Surrogate-model predictions for possibly hypothetical materials (not first-principles results)

Formula & Functional & Remark & Reversible work of separation per unit interface area [J/m²] \\
\hline
bilayer Pb3As2Te6 & ML-r2SCAN+rVV10 & this method failed a lab check & 0.349 \\